Learned estimates of DFT results for real and hypothetical materials (not first-principles results)

Within ML-r2SCAN+rVV10, MnP-type IrSi (011) with a Pt (111) overlayer (remark: this method failed a lab check) is found to have a work of separation of 3.79 J m⁻². Within ML-r2SCAN+rVV10, Pd(111) on LaB6(111) (calcium hexaboride structure) (remark: this method failed a lab check) is found to have a work of separation of 3.05 J m⁻². Within ML-r2SCAN+rVV10, rock salt-type NbC (110) with an Ag (001) overlayer (remark: this method failed a lab check) is found to have a work of separation of 2.40 J m⁻². Within ML-r2SCAN+rVV10, RuAl(110) on NiSi(210) (MnP structure) (remark: this method failed a lab check) is found to have a work of separation of 3.65 J m⁻². rutile-type MgF2 (100) with a NiAl (110) overlayer was studied in ML-r2SCAN+rVV10 (remark: this method failed a lab check), where its work of separation equals 0.29 J m⁻². SiC (10−10) (4H type) with a Zn (0001) overlayer was studied in ML-r2SCAN+rVV10 (remark: this method failed a lab check), where its work of separation equals 2.13 J m⁻². NiAl(110) on Li3PO4(110) (lithiophosphate structure) was studied in ML-r2SCAN+rVV10 (remark: this method failed a lab check), where its work of separation equals 0.49 J m⁻². MnP-type NiSi (011) with an Al (111) overlayer was studied in ML-r2SCAN+rVV10 (remark: this method failed a lab check), where its work of separation equals 2.27 J m⁻². TiN(001) on BeAl2O4(101) (olivine structure) was studied in ML-r2SCAN+rVV10 (remark: this method failed a lab check), where its work of separation equals 1.32 J m⁻². Tl(0001) on Nb2O5(110) (B-type pentoxide structure) was studied in ML-r2SCAN+rVV10 (remark: this method failed a lab check), where its work of separation equals 0.59 J m⁻². C (001) (diamond type) with a Hf (0001) overlayer was studied in ML-r2SCAN+rVV10 (remark: this method failed a lab check), where its work of separation equals 4.48 J m⁻². lithiophosphate-type Li3PO4 (010) with a TiN (001) overlayer was studied in ML-r2SCAN+rVV10 (remark: this method failed a lab check), where its work of separation equals 0.65 J m⁻². antifluorite-type Na2O (111) with an Ag (111) overlayer was studied in ML-r2SCAN+rVV10 (remark: this method failed a lab check), where its work of separation equals 0.50 J m⁻². Zr-terminated orthorhombic perovskite-type SrZrO3 (101) with a Na (110) overlayer was studied in ML-r2SCAN+rVV10 (remark: this method failed a lab check), where its work of separation equals 0.74 J m⁻². TaN-terminated ε-Fe2N-type Ta2N (10−11) with a Pd (111) overlayer was studied in ML-r2SCAN+rVV10 (remark: this method failed a lab check), where its work of separation equals 3.52 J m⁻². Within ML-r2SCAN+rVV10, β-YF3-type YF3 (001) with a Cu (111) overlayer (remark: this method failed a lab check) is found to have a work of separation of 0.59 J m⁻².